ML-r²SCAN+rVV10 gives amorphous Si<sub>0.86</sub>P<sub>0.07</sub>Zr<sub>0.07</sub>O<sub>2.035</sub> (remark: a learned potential made the glass) a Young modulus of 65 GPa.

ML-DFT-r2SCAN gives amorphous Co<sub>24</sub>Fe<sub>50</sub>P<sub>15</sub>W<sub>11</sub> (remark: a learned potential made the glass; the modulus is about 15% above a fully relaxed glass's) a Young modulus of 161 GPa.

ML-r²SCAN+rVV10 predicts that amorphous SnO<sub>2</sub>-ZnO-Ga<sub>2</sub>O<sub>3</sub> (26.8 mol% ZnO and 11.7 mol% Ga<sub>2</sub>O<sub>3</sub>, balance SnO<sub>2</sub>) (remark: a learned potential made the glass) has a Young modulus of 122 GPa.

ML-r²SCAN+rVV10 predicts that amorphous In<sub>5</sub>Ni<sub>95</sub> (density 2.207 g/cm³) (remark: a learned potential made the glass) has a Young modulus of 138 GPa.

ML-r²SCAN+rVV10 predicts that amorphous Si<sub>0.39</sub>Ta<sub>0.32</sub>Zr<sub>0.29</sub>O<sub>x</sub>N<sub>y</sub> (N/(N+O) = 0.28) (remark: a learned potential made the glass) has a Young modulus of 116 GPa.

ML-r²SCAN+rVV10 predicts that amorphous Al<sub>0.51</sub>Ta<sub>0.49</sub>O<sub>x</sub>N<sub>y</sub> (N/(N+O) = 0.22) (remark: a learned potential made the glass) has a Young modulus of 139 GPa.

ML-r²SCAN+rVV10 predicts that amorphous Sn68Hf18La14 oxide (remark: a learned potential made the glass) has a Young modulus of 121 GPa.

ML-r²SCAN+rVV10 predicts that amorphous Si–H (75 at.% Si and 25 at.% H, density 1.923 g/cm³) (remark: a learned potential made the glass) has a Young modulus of 69 GPa.

ML-r²SCAN+rVV10 gives amorphous Ga<sub>0.87</sub>Ta<sub>0.13</sub>O<sub>1.63</sub> (remark: a learned potential made the glass) a Young modulus of 109 GPa.

ML-r²SCAN+rVV10 gives amorphous Ge<sub>10</sub>Sb<sub>21</sub>Si<sub>14</sub>Te<sub>55</sub> (remark: a learned potential made the glass) a Young modulus of 20.2 GPa.

ML-r²SCAN+rVV10 gives amorphous Sc<sub>0.69</sub>Bi<sub>0.31</sub>O<sub>1.5</sub> (remark: a learned potential made the glass) a Young modulus of 96 GPa.

ML-r²SCAN+rVV10 predicts that amorphous HfO<sub>2</sub>-La<sub>2</sub>O<sub>3</sub>-Al<sub>2</sub>O<sub>3</sub> (27 mol% La<sub>2</sub>O<sub>3</sub> and 4.6 mol% Al<sub>2</sub>O<sub>3</sub>, balance HfO<sub>2</sub>) (remark: a learned potential made the glass) has a Young modulus of 110 GPa.

ML-r²SCAN+rVV10 gives amorphous B<sub>2</sub>O<sub>3</sub>-Li<sub>2</sub>O-SiO<sub>2</sub> (29.1 mol% SiO<sub>2</sub> and 18.8 mol% Li<sub>2</sub>O, balance B<sub>2</sub>O<sub>3</sub>) (remark: a learned potential made the glass) a Young modulus of 44.1 GPa.

ML-r²SCAN+rVV10 predicts that amorphous Si<sub>0.66</sub>Ba<sub>0.34</sub>O<sub>x</sub>N<sub>y</sub> (N/(N+O) = 0.5) (remark: a learned potential made the glass) has a Young modulus of 82 GPa.

ML-r²SCAN+rVV10 gives amorphous Sr68Ni14Ga10Si8 oxynitride with 11% N (remark: a learned potential made the glass) a Young modulus of 61 GPa.

ML-r²SCAN+rVV10 predicts that amorphous Y<sub>2</sub>O<sub>3</sub>-doped TiO<sub>2</sub> (17 mol% Y<sub>2</sub>O<sub>3</sub>) (remark: a learned potential made the glass) has a Young modulus of 123 GPa.

ML-r²SCAN+rVV10 predicts that amorphous Ge49Si38Cu13 oxide (remark: a learned potential made the glass) has a Young modulus of 53 GPa.

ML-DFT-r2SCAN predicts that amorphous Ni<sub>37</sub>Pd<sub>13</sub>W<sub>50</sub> (remark: a learned potential made the glass; the modulus is about 15% above a fully relaxed glass's) has a Young modulus of 176 GPa.

ML-DFT-r2SCAN gives amorphous B<sub>30</sub>Ta<sub>18</sub>Zr<sub>52</sub> (remark: a learned potential made the glass; the modulus is about 15% above a fully relaxed glass's) a Young modulus of 124 GPa.

ML-r²SCAN+rVV10 predicts that amorphous Ga<sub>9</sub>Se<sub>52</sub>Te<sub>39</sub> (remark: a learned potential made the glass) has a Young modulus of 18.5 GPa.

ML-r²SCAN+rVV10 predicts that amorphous Nb74Ti18Ta8 oxide (remark: a learned potential made the glass) has a Young modulus of 75 GPa.

ML-r²SCAN+rVV10 gives amorphous Zr<sub>0.82</sub>Ba<sub>0.18</sub>O<sub>1.82</sub> (remark: a learned potential made the glass) a Young modulus of 107 GPa.

ML-DFT-r2SCAN predicts that amorphous B<sub>6</sub>Co<sub>81</sub>P<sub>8</sub>Zr<sub>5</sub> (remark: a learned potential made the glass; the modulus is about 15% above a fully relaxed glass's) has a Young modulus of 155 GPa.

ML-r²SCAN+rVV10 predicts that amorphous Al<sub>41</sub>C<sub>35</sub>F<sub>24</sub> (density 2.502 g/cm³) (remark: a learned potential made the glass) has a Young modulus of 214 GPa.

ML-r²SCAN+rVV10 predicts that amorphous Si<sub>0.98</sub>Al<sub>0.02</sub>O<sub>x</sub>N<sub>y</sub> (N/(N+O) = 0.25) (remark: a learned potential made the glass) has a Young modulus of 109 GPa.

ML-r²SCAN+rVV10 predicts that amorphous Ta73Si27 oxynitride with 5% N (remark: a learned potential made the glass) has a Young modulus of 87 GPa.

ML-r²SCAN+rVV10 predicts that amorphous Ti38Ni37Nb18La7 oxide (remark: a learned potential made the glass) has a Young modulus of 107 GPa.

ML-r²SCAN+rVV10 predicts that amorphous Al71Au15Hf14 oxide (remark: a learned potential made the glass) has a Young modulus of 143 GPa.

ML-r²SCAN+rVV10 predicts that amorphous Sn64Nb36 oxide (remark: a learned potential made the glass) has a Young modulus of 106 GPa.

ML-r²SCAN+rVV10 gives amorphous C<sub>43</sub>H<sub>25</sub>Ta<sub>32</sub> (density 1.827 g/cm³) (remark: a learned potential made the glass) a Young modulus of 140 GPa.

ML-r²SCAN+rVV10 gives amorphous Hf<sub>0.62</sub>La<sub>0.38</sub>O<sub>x</sub>N<sub>y</sub> (N/(N+O) = 0.06) (remark: a learned potential made the glass) a Young modulus of 113 GPa.

ML-DFT-r2SCAN predicts that amorphous Ni<sub>86</sub>P<sub>14</sub> (remark: a learned potential made the glass; the modulus is about 15% above a fully relaxed glass's) has a Young modulus of 119 GPa.